| crystal | symmetry | system | method | remark | result |
|---|---|---|---|---|---|
| PbTe(110)/SiO₂(110) (I4̄2d) junction | - | - | ML-r2SCAN+rVV10 | this method failed a lab check | work of separation 1.05 J/m² |
| ordered Al₁.₅In₀.₅O₃ | R3̄, #148 | native oxygen interstitial, at the defect's most favorable μ limit | ML-r2SCAN with HSE06 band edges | further charges may be stable | formation energy with Fermi level in mid gap 3.73 eV |
| ReSi on c-BN(110) | - | - | ML-r2SCAN with HSE06 band edges | this method failed a lab check | electron barrier 3.01 eV |
| La10S19 | P42/n | (210) surface | an ML model of the study of adsorption in HSE06+D4 (starting from r2SCAN+rVV10's structures) | - | adsorption energy of S by HSE06+D4 -0.29 eV |